ML-DFT-r2SCAN gives LaCo2Al2 [P4/nmm] a formation energy per atom of -0.3 eV atom⁻¹. ML-DFT-r2SCAN predicts that Sc3Ge6SbS12 [P-1, triclinic] has an estimated electronic band gap of 1.2 eV. ML-r²SCAN with HSE06 band edges gives N on O's site in ZrO2 [P21/c] (remark: further charges may be stable) an ε(0/+) − Ev of 1.8 eV. ML-r²SCAN+rVV10 with HSE06 band edges predicts that Ga(010)/orthorhombic perovskite-type LaGaO3(010) has an electron injection barrier of 2.3 eV. ML-DFT-HSE06 predicts that Li2Sc6GaSiGe6 [P21/m, monoclinic] has an estimated electronic band gap of 0.0 eV. ML-r²SCAN with HSE06 band edges gives SiGe(110) covered by MoIr (remark: this method failed a lab check) an electron injection barrier of 0.7 eV. ML-DFT-HSE06 gives C6Li10N8O5 [Pmc21, orthorhombic] an estimated electronic band gap of 5.3 eV. ML-DFT-r2SCAN gives crystalline Nb3VN4/a-HfSiO4, with 7 O/nm² at the interface (remark: a learned potential made the glass; this method failed a lab check) an EWF of 5.7 eV. ML-r²SCAN+rVV10 predicts that a Pt(110) [Fm-3m]/CuInSe2(110) [I-42d] junction (remark: this method failed a lab check) has a W_sep of 2.3 J/m^2. ML-HSE06 with spin–orbit coupling gives the junction between AlGaP (93.75% Al) and AlAs grown on GaAs(001) (remark: this method failed a lab check) a conduction band offset (AlAs relative to Al0.9375Ga0.0625P) of 0.4 eV. ML-DFT-r2SCAN predicts that the (101) face of V5AlSn2 [I4/mcm, tetragonal] has a vacuum work function of 4.2 eV. ML-r²SCAN with HSE06 band edges predicts that Ge(100) covered by Ru2P (remark: this method failed a lab check) has an electron injection barrier of 0.6 eV. ML-DFT-HSE06 gives Te vacancy in OPTe [Pbca] (remark: further charges may be stable) an ε(0/+) − Ev of 0.2 eV. ML-DFT-r2SCAN gives PbTa7O19 [P-6c2, hexagonal] a formation energy per atom of -2.9 eV atom⁻¹. ML-evGW0 gives LiGe2P3 [Cmc21, orthorhombic] an estimated electronic band gap of 2.1 eV. ML-DFT-r2SCAN gives O in Mo at 500 K a ΔG_seg at grain boundaries of -2.7 eV.